Surrogate-model predictions

When WC-type MoP (0001) on a hexagonal Ru (0001) substrate is calculated with ML-predicted r2SCAN+rVV10, the work of separation is 5.6 J/m². When Pnma LaAsTe(001) on R-3m KHoS2(10-14) is calculated with ML-predicted r2SCAN+rVV10, the work of separation is 0.8 J/m². When Pnma LaLuO3(001) on F-43m BeS(110) is calculated with ML-predicted r2SCAN+rVV10, the work of separation is 1.7 J/m². When monoclinic TaSe$_3$ (001) on a monoclinic ZrS$_3$ (001) substrate is calculated with ML-predicted r2SCAN+rVV10 (remark: this method failed a lab check: work of separation), the work of separation is 0.2 J/m². When cubic CdF$_2$ (111) on a β-BaCu$_4$S$_3$ (010) substrate is calculated with ML-predicted r2SCAN+rVV10, the work of separation is 0.7 J/m². We ran ML-predicted r2SCAN+rVV10 on orthorhombic BaPdS$_2$ (110) on a rhombohedral Sb$_2$TeSe$_2$ (0001) substrate and found that its work of separation is 0.3 J/m². When cubic ScPd$_3$ (111) on a tetragonal InBi (102) substrate is calculated with ML-predicted r2SCAN+rVV10, the work of separation is 1.8 J/m². We ran ML-predicted r2SCAN+rVV10 on cubic ZrN (100) on a hexagonal PtSn (10$\bar{1}$1) substrate and found that its work of separation is 2.5 J/m².